| Formula | Symmetry | System | Theory | Specific surface energy [J/m2] |
|---|---|---|---|---|
| (001) NiCr2GeO6 surface | #62 | - | ML-r²SCAN+U | 1.49 |
| (10-1) CaMoO3 surface | #2 | - | ML-r2SCAN | 1.22 |
| LaCoGa2 | Cmmm | (111) surface | ML-r2SCAN | 1.15 |
| Cu3Ni7Pd3Pt24 | P-1 | (10-2) surface | ML-r2SCAN | 1.77 |
| (11-22) CuNb2S4 surface | #156 | - | ML-r²SCAN+rVV10 | 0.93 |
| (110) ScTe surface | #221 | - | ML-r²SCAN+rVV10 | 0.48 |
| (101) InGa5Sn4 surface | #123 | - | ML-r2SCAN | 0.38 |
| (010) Sr2GaMoO5N surface | #9 | - | ML-r2SCAN | 0.94 |
| Sm3Co2Mn4 | C2/m | (20-1) surface | ML-r2SCAN | 1.22 |
| Nd3WO6Cl3 | P3m1 | (11-20) surface | ML-r²SCAN+rVV10 | 0.93 |
| (10-13) Cu3Ir surface | #194 | - | ML-r²SCAN+rVV10 | 2.19 |
| (11-22) Bi2SbAsPt4Se6 surface | #187 | - | ML-r²SCAN+rVV10 | 0.64 |